Estimates, from a fitted model

Columns: ML-estimated energy of formation [eV/atom]; ML-estimated thermal conductivity k [W/(m K)]
Al3Ni: -0.41 46
Eu3NdO6 (europium neodymium oxide) (Cmc2_1): -3.52 3.1
CaBa2H2Cl2O3: -2.60 1.6
Na2CF6: -2.62 1.9
Li9.852Pd6.568Si4 (lithium palladium silicide): -0.57 23
Ni2AsLiO5: -1.63 5.3
Cd2RuO4 (cadmium ruthenium oxide): -1.26 3.2
LaN2 (lanthanum nitride): -1.05 10
SmCr2As3 (samarium chromium arsenide): -0.72 3.1
TlO (thallium oxide): -0.78 2.0
Fe0.78V1.22O3 (iron vanadium oxide): -2.22 4.0
intermetallic PtCs3: -0.11 2.6
Hf2C (hafnium carbide) (P-3m1): -0.83 30
Na2CoF6: -2.36 2.2
K9Sn6As7 (potassium tin arsenide): -0.45 1.4
Mg2Li6Cl4O19: -1.20 1.8